Approximate values: calculated results with some random noise added.

As for F-43m ZnS(110) on Pmc21 InGaN2(100) [wurtzite (11-20)], the CBM of ZnS relative to InGaN2 with approximate r2SCAN+rVV10 with HSE06 band edges comes out at about 1.91 eV.
In the case of a film of cubic Sc4C3 (110) on cubic BaF2 (110), the CBM of Sc4C3 relative to BaF2 from approximate r2SCAN+rVV10 with HSE06 band edges is about -0.52 eV.
If you need the CBM of Na3Sb relative to Ba3P2O8 for a film of hexagonal Na3Sb (10-11) on rhombohedral Ba3P2O8 (01-15), approximate r2SCAN+rVV10 with HSE06 band edges gives -2.60 eV.
With exchange and correlation described by approximate r2SCAN+rVV10 with HSE06 band edges, the CBM of Ca3PN relative to Rb2HgO2 for a film of cubic Ca3PN (100) on tetragonal Rb2HgO2 (001) is 1.94 eV.
What does approximate r2SCAN+rVV10 with HSE06 band edges give for the CBM of BN relative to GeO2 of a film of cubic BN (110) on trigonal GeO2 (10-11)? 2.00 eV.
We consider a film of tetragonal Cu2HgSiTe4 (001) on cubic PbSe (100), for which the approximate r2SCAN+rVV10 with HSE06 band edges CBM of Cu2HgSiTe4 relative to PbSe is 0.6 eV.
According to approximate r2SCAN+rVV10 with HSE06 band edges, the CBM of CaO relative to GeTe for Fm-3m CaO(100) on Fm-3m GeTe(100) equals 4.11 eV.
Our approximate r2SCAN+rVV10 with HSE06 band edges estimate of the CBM of CdZnTe2 relative to Si3Ge for a film of tetragonal CdZnTe2 (100) [zincblende (110)] on tetragonal Si3Ge (112) [diamond structure (110)] is 0.5 eV.
Approximate r2SCAN+rVV10 with HSE06 band edges puts the CBM of SrCO3 relative to LaAlO3 for Pnma SrCO3(101) on R-3c LaAlO3(01-12) at about 0.0 eV.
Applied to a film of orthorhombic Y3TaO7 (110) on monoclinic V2O5 (001), approximate r2SCAN+rVV10 with HSE06 band edges gives the CBM of Y3TaO7 relative to V2O5 as about 3.7 eV.
For a system consisting of a film of rhombohedral BaTiO3 (11-20) on orthorhombic ThS2 (011), the approximate r2SCAN+rVV10 with HSE06 band edges CBM of BaTiO3 relative to ThS2 is about -0.29 eV.
This section concerns a film of cubic C (100) on cubic BaO (100), whose CBM of C relative to BaO in approximate r2SCAN+rVV10 with HSE06 band edges is 3.5 eV.
